ZnAlPTe (R3m) was studied in ML-r2SCAN, where its hole mass equals 0.49 m_e.

BaHgTe2 (I4/mcm) was studied in ML-r2SCAN+rVV10, where its hole mass equals 0.60 m_e.

Within ML-r2SCAN, CsLaMo2O8 (P-3m1) is found to have a hole mass of 6.0 m_e.

Within ML-HSE06 + SOC, AuLaGeSe3 (Cc) is found to have a hole mass of 0.61 m_e.